Rough figures, taken from calculations and perturbed at random.

In the approximate HSE06 description of the O-vacancy pair (O_N–Va_Si) in sinoite (Si₂N₂O) (remark: O_N–v_Si can rearrange into a lower defect), the transition level below conduction band (+1/0) is about 5.35 eV.
Within the approximate HSE06 approximation, the transition level below conduction band (0/-1) for Al on Si's site next to Al on Si's site in alpha-quartz SiO2 (P3221) takes the value about 6.49 eV.
This section concerns a Ge-vacancy complex (Ge_Si–Va_Si) in diamond cubic Si (remark: the host may rearrange around Ge_Si–v_Si(-2)), whose transition level below conduction band (-1/-2) in approximate HSE06 is about -0.47 eV.
Going by approximate HSE06, the transition level below conduction band (0/-1) for the P-Ti pair (P_Si–Ti_Hf) in zircon-type HfSiO₄ should be about 1.39 eV.
Note on Ge on Al's site next to S on N's site in wurtzite AlN (P63mc): transition level below conduction band (-1/-2) with approximate HSE06 is 0.44 eV.
Here the transition level below conduction band (+4/+1) for the C-Zr pair (C_O–Zr_Ga) in β-Ga₂O₃ (remark: C_O–Zr_Ga(+4) has rearranged away from the named sites; C_O–Zr_Ga(+4) may not be converged) is given by approximate HSE06 as about 2.22 eV.
The table lists the approximate HSE06 transition level below conduction band (+1/-1) for interstitial N next to interstitial O in 4H-SiC (P63mc) (remark: N_i–O_i can rearrange into a lower defect; the host may rearrange around N_i–O_i(+1)) as 2.16 eV.
What does approximate HSE06 give for the transition level below conduction band (+1/0) of the Mg-Mg pair (Mg_Hf–Mg_Hf) in baddeleyite-type HfO₂ (remark: the host may rearrange around Mg_Hf–Mg_Hf(+1); a lower state of Mg_Hf–Mg_Hf(+1) may be missing; the host may rearrange around Mg_Hf–Mg_Hf(0))? about 5.32 eV.
Our approximate HSE06 estimate of the transition level below conduction band (-1/-3) for a vacancy of S next to a vacancy of S in 2H-MoS2 (P63/mmc) (remark: v_S–v_S(-3) has its parts in two layers) is about -0.21 eV.
Approximate HSE06 | the N-vacancy pair (N_O–Va_O) in ferroelectric orthorhombic HfO₂ (remark: N_O–v_O(+5) may not be converged; a level of N_O–v_O may be missing) | transition level below conduction band (+5/+3) | 4.72 eV
The transition level below conduction band (0/-1) that approximate HSE06 assigns to the As-Be pair (As_N–Be_Ga) in alpha-GaN (remark: As_N–Be_Ga can rearrange into a lower defect) is about 2.18 eV.
